{"compound": "Sm9MnAlGa3P2S24", "space_group": "F222", "system": "at 300 K", "method": "ML-r2SCAN", "frequency at which the normalised accumulated lattice thermal conductivity reaches 50% [cm^-1]": 31.5}
{"compound": "Nb2Cu3Au3Se12S4", "space_group": "Cmm2", "system": "at a temperature of 300 K", "method": "ML-r2SCAN", "frequency at which the normalised accumulated lattice thermal conductivity reaches 50% [cm^-1]": 22.4}
{"compound": "MgTa2O6", "space_group": "Imm2", "system": "at 300 K", "method": "ML-r2SCAN", "frequency at which the normalised accumulated lattice thermal conductivity reaches 50% [cm^-1]": 73.0}
{"compound": "Ba6Dy2Th3SnS17", "space_group": "Imma", "system": "at a temperature of 300 K", "method": "ML-r2SCAN", "frequency at which the normalised accumulated lattice thermal conductivity reaches 50% [cm^-1]": 30.4}